Machine-learning estimates, not calculations

Formula; Theory; Remark; Result
cubic LaZn (110)/orthorhombic AlGaN2 (010) [wurtzite (10-10)] interface; ML-r2SCAN+rVV10; this method failed a lab check: work of separation; work of interfacial separation 2.8 J/m^2
orthorhombic TiSi (110)/α-Al (111) interface; ML-r2SCAN+rVV10; -; work of interfacial separation 2.3 J/m^2
P63/mmc PdTe(0001) on C2/m TaSb2(001); ML-r2SCAN+rVV10; -; work of interfacial separation 2.6 J/m^2
hexagonal Hf (10-10)/rhombohedral RbSmS2 (10-11) interface; ML-r2SCAN+rVV10; this method failed a lab check: work of separation; work of interfacial separation 1.7 J/m^2
Fm-3m PrH2(110) on F-43m InSb(100); ML-r2SCAN+rVV10; this method failed a lab check: work of separation; work of interfacial separation 1.2 J/m^2
CrB-structured YSi (111) with an Y (0001) overlayer; ML-r2SCAN+rVV10; this method has passed no lab check, and failed one on pairs that react; work of separation (WoS) 2.1 J/m^2
hexagonal TiB2 (10-12)/orthorhombic AlO2H (100) interface; ML-r2SCAN+rVV10; this method failed a lab check: work of separation; work of interfacial separation 1 J/m^2
I4/m Hf5Te4(100) on Pm-3m YbIn(110); ML-r2SCAN+rVV10; -; work of interfacial separation 1.3 J/m^2
P63/mmc Ti2GaN(0001) on C2/c CaAl4O7(100); ML-r2SCAN+rVV10; this method failed a lab check: work of separation; work of interfacial separation 2.2 J/m^2
Pm-3m SrHg(110) on Pm-3m CoGa(110); ML-r2SCAN+rVV10; -; work of interfacial separation 1.9 J/m^2
R-3m Pt3Te4(0001) on R-3 MgPSe3(0001); ML-r2SCAN+rVV10; this method failed a lab check: work of separation; work of interfacial separation 0.3 J/m^2
R3m NiS(10-11) on Fm-3m Ag(111); ML-r2SCAN+rVV10; -; work of interfacial separation 1.3 J/m^2
Cmcm ScGe(010) on P42/mnm CrO2(101); ML-r2SCAN+rVV10; -; work of interfacial separation 3.4 J/m^2
cubic GaP (100)/orthorhombic BaTiO3 (010) interface; ML-r2SCAN+rVV10; -; work of interfacial separation 1 J/m^2
cubic ScPd3 (110)/cubic Mo3Ga (110) interface; ML-r2SCAN+rVV10; -; work of interfacial separation 4.5 J/m^2
tetragonal Pt3Ge (101)/cubic LaPb3 (110) interface; ML-r2SCAN+rVV10; -; work of interfacial separation 2.3 J/m^2
rhombohedral Y2C (10-14)/antiperovskite Ti3AlC (100) interface; ML-r2SCAN+rVV10; -; work of interfacial separation 2.2 J/m^2
B20 PdGa (110)/Chevrel-phase Mo3Te4 (10-11) interface; ML-r2SCAN+rVV10; -; work of interfacial separation 1.5 J/m^2
P-31m Ta2N(0001) on P-6m2 InSe(0001); ML-r2SCAN+rVV10; this method failed a lab check: work of separation; work of interfacial separation 2 J/m^2
orthorhombic CaAg (010)/hexagonal TiB2 (0001) interface; ML-r2SCAN+rVV10; -; work of interfacial separation 2.6 J/m^2
rock salt-structured KCl (110) with a Pd (001) overlayer; ML-r2SCAN+rVV10; this method failed a lab check: a work of adhesion's change between two substrates; work of separation (WoS) 0.7 J/m^2
trigonal Sb2Te (0001)/D022 NbGa3 (001) interface; ML-r2SCAN+rVV10; -; work of interfacial separation 1.3 J/m^2
P-3m1 ZrTe2(0001) on P2/c ZnWO4(110); ML-r2SCAN+rVV10; this method failed a lab check: work of separation; work of interfacial separation 0.3 J/m^2
hexagonal KSnAs (10-10)/chalcopyrite CuInTe2 (001) interface; ML-r2SCAN+rVV10; -; work of interfacial separation 0.8 J/m^2
CsCl-type LiTl (110)/cubic CsBr (110) interface; ML-r2SCAN+rVV10; this method failed a lab check: work of separation; work of interfacial separation 0.4 J/m^2
orthorhombic SrSn (010)/rhombohedral Ga2O3 (10-11) interface; ML-r2SCAN+rVV10; this method failed a lab check: work of separation; work of interfacial separation 1.4 J/m^2
layered LiNbO2 (0001)/foordite SnNb2O6 (100) interface; ML-r2SCAN+rVV10; -; work of interfacial separation 1.2 J/m^2
CrB-type NiB (111)/trigonal CdAs2O6 (10-11) interface; ML-r2SCAN+rVV10; this method failed a lab check: work of separation; work of interfacial separation 1.3 J/m^2
tetragonal CoPt (001)/tetragonal W2B (001) interface; ML-r2SCAN+rVV10; -; work of interfacial separation 6.2 J/m^2
Pm-3n W(111) on R-3m RbTbSe2(0001); ML-r2SCAN+rVV10; this method failed a lab check: work of separation; work of interfacial separation 0.6 J/m^2
rhombohedral Ti8C5 (0001)/orthorhombic CuTe (001) interface; ML-r2SCAN+rVV10; -; work of interfacial separation 2.6 J/m^2
cubic Yb (110)/GaSe (0001) (P6_3/mmc) interface; ML-r2SCAN+rVV10; this method failed a lab check: work of separation; work of interfacial separation 0.9 J/m^2